Predictions of a model fitted to DFT for real and hypothetical materials (not first-principles results)

When InP/Hg0.3125Cd0.6875S on InP(110) is calculated with ML-HSE06+SOC (remark: this method failed a lab check), the hole barrier from the first layer into the second is 0.60 eV. When Sr₂Ti₃Ni₂GeBiP (space group No. 1) is calculated with ML-DFT (r2SCAN), the predicted band gap is 0.00 eV. When the Ta₂Si–β-Ga₂O₃ (010) interface is calculated with ML-DFT (r2SCAN), the interface energy is 1.37 J/m². We ran ML-r²SCAN+rVV10 with HSE06 band edges on Cr(110) on YF3(001) (β-YF3 structure) and found that its electron barrier is 3.56 eV. We ran ML-hybrid DFT (HSE06) on a-Y–Si–Al–Ti–O–N (14.1 at.% Y, 14.1 at.% Si, 7.8 at.% Al, 3.1 at.% Ti, 47.4 at.% O and 13.4 at.% N) (remark: a learned potential made the glass) and found that its predicted gap with tail states is 3.85 eV. We ran ML-r²SCAN with HSE06 band edges on the HfGe₂–Si (111) interface, with C segregated at the interface (remark: this method failed a lab check) and found that its electron barrier is 0.43 eV. We ran ML-DFT (r2SCAN) on GaAu₆Cu (space group No. 139) and found that its plasma frequency is 7.29 eV. We ran ML-r²SCAN with HSE06 band edges on Ge_{As} in MgAs₄ (space group No. 92) (remark: further charges may be stable) and found that its transition level above valence band (0/-1) is 0.16 eV. We ran ML-DFT (r2SCAN) on Co₂Zr₂Si (space group No. 31) and found that its predicted band gap is 0.00 eV. When Mn3Te5 (space group C2/c) is calculated with ML-r²SCAN+U, the shear modulus is 16.8 GPa. When the Mg₀.₃₁₂₅Zn₀.₆₈₇₅Se₀.₃₇₅Te₀.₆₂₅/MgS heterojunction, strained to Zn₀.₈₁₂₅Mg₀.₁₈₇₅Se (110) is calculated with ML-HSE06+SOC (remark: this method failed a lab check), the electron barrier from the first layer into the second is 0.12 eV. When Na2CrBiSe4 (space group P-1) is calculated with ML-hybrid DFT (HSE06), the predicted band gap is 1.51 eV.